ML estimates:

Compound & Symmetry & Method & Bare plasma frequency ωpl [eV] \\
\hline
CaPtGe3 & P2/m, no. 10 & ML-r²SCAN & 4.19 \\
CaBi3O7 & Pnma, no. 62 & ML-r2SCAN+rVV10 & 1.43 \\
MgCaAs & P3m1, no. 156 & ML-r2SCAN+rVV10 & 2.72 \\
Cr4Ni3B2Rh2C4 & Imm2, no. 44 & ML-r²SCAN & 2.05 \\
ScTi3Ir4 & Amm2, no. 38 & ML-r²SCAN & 3.75 \\
AlIn2GaSi2Ni18 & Pm, no. 6 & ML-r²SCAN & 2.76 \\
Zr2IrPdCu2In2 & P-4m2 & ML-r²SCAN & 3.59 \\
La3Sb2S & P-3m1, no. 164 & ML-r2SCAN+rVV10 & 2.98 \\
Ga2B3 & P-3, no. 147 & ML-r²SCAN & 6.48 \\
Y8InSb3Te4 & R-3m & ML-r2SCAN+rVV10 & 3.12 \\
Pd2Te & Pm-3m & ML-r2SCAN+rVV10 & 5.99 \\
Ca2CrS3 & Immm, no. 71 & ML-r²SCAN & 1.49 \\
Pb3NiGa3Sn2 & P-62m, no. 189 & ML-r²SCAN & 5.39 \\
Sr2Hf2Mg12Sc7In8 & P4mm & ML-r²SCAN & 2.38 \\
Sc2Mg3S3 & R3m, no. 160 & ML-r²SCAN & 2.80 \\
TiCuZn & P-6m2, no. 187 & ML-r²SCAN & 4.45 \\
Sc4Ru3Te & C2/m, no. 12 & ML-r²SCAN & 2.98 \\
Co2Se3S & C2/m, no. 12 & ML-r2SCAN+rVV10 & 3.66 \\
Zr2CrIn & Ama2, no. 40 & ML-r²SCAN & 2.26 \\
Ba8CuAu2C & Cmmm, no. 65 & ML-r²SCAN & 1.70 \\
RhPtSb6 & C2/m, no. 12 & ML-r2SCAN+rVV10 & 2.54 \\
YTa2Cu & Immm, no. 71 & ML-r²SCAN & 4.49 \\
Y3Sc2Ag2SnRh & F-43m, no. 216 & ML-r²SCAN & 2.02 \\
Cu6NiAs2Rh3Au4 & R-3m, no. 166 & ML-r²SCAN & 4.33 \\